In place of calculations or measurements, all entries below give a machine-learned model's estimate of what the named method would yield. Some random noise has been added.

The ML-DFT-HSE06 number for the binding energy (positive if they attract) (between neutral defects) of Re on Ge's site next to Ta on Ge's site in diamond-cubic Ge (Fd-3m) is 2.02 eV.
As for W on Si's site next to interstitial Zr in diamond cubic Si (Fd-3m), the binding energy E$_{b}$ (neutral pair from neutral constituents, positive if bound) with ML-DFT-HSE06 comes out at 2.4 eV.
Density functional theory with ML-r2SCAN+rVV10 puts the relaxed work of adhesion for an interface holding an amount of boron equivalent to 0.55 ML between Cu (111) and orthorhombic perovskite-structured LaGaO3 (100) (remark: this method failed a lab check: a work of adhesion's change between two substrates) at 1.76 J/m2.
Checked the ML-DFT-HSE06 association energy (energy cost of separating the pair) for neutral pair from neutral constituents for Pt on Ge's site next to interstitial Li in diamond-cubic Ge (Fd-3m) and got about 1.03 eV.
For the complex binding energy (neutral pair from neutral constituents, positive if bound) of the Au_{Ga}–Au_{i} center in monoclinic Ga2O3, ML-DFT-HSE06 yields 1.4 eV.
For the binding energy of the complex (energy cost of separating the pair) for neutral defects for O-site Br next to O-site S in MgO (Fm-3m), the ML-DFT-HSE06 value is -0.04 eV.
Applied to a layer of Ni (001) on a substrate of Ga2O3 (010) (β-gallia type) with 6.5 carbon atoms per square nanometre sandwiched between them (remark: this method failed a lab check: a work of adhesion's change between two substrates), ML-r2SCAN+rVV10 gives the separation energy per unit area (after relaxation, impurity kept on the side that minimizes the energy) as 1.59 J/m2.
This section concerns an extra iron atom between lattice sites located at the Ge (110)/NbIr3 (relaxed from COD 1538111) boundary (remark: an idealized interface), whose interface segregation energy (lowest-energy interface site minus semiconductor bulk site) in ML-DFT-r2SCAN is about -2.03 eV.
Going by ML-DFT-r2SCAN, the interfacial work of separation (both surfaces relaxed, impurity retained by the one that binds it more strongly) for the Ta (110)/Ti-terminated 211 MAX-structured Ti2AlN (0001) boundary decorated with 6.5 sulfur atoms per square nanometre (remark: not checked against measurements) should be about 2.1 J/m2.
Checked the ML-DFT-r2SCAN dopant segregation energy for an interstitial palladium atom located at the Si (110)/ScCo (relaxed from COD 1523971) boundary (remark: an idealized interface) and got -1.6 eV.
Method: ML-DFT-r2SCAN; property: energy of segregation (dopant at the optimal interface site minus dopant in the semiconductor); structure: a single gallium atom replacing Si at the junction of CoSi and Si (110) (remark: an idealized interface); value: -1.1 eV.
[ML-r2SCAN+rVV10] The relaxed interfacial work of separation for B-terminated rhenium diboride-structured ReB2 (0001) covered first with 13.8 titanium atoms per square nanometre and then with Pt (111) (remark: this method has passed no lab check, and failed one on pairs that react) is about 7.3 J/m2.
[ML-r2SCAN+rVV10] The work of adhesion (energy per area to part the interface into relaxed surfaces, leaving the impurity where the energy is lower) for K (110) on TaN (110) (rock salt type) with 6.5 atoms/nm² of aluminum trapped beneath the film (remark: this method has passed no lab check, and failed one on pairs that react) is 1.3 J/m2.
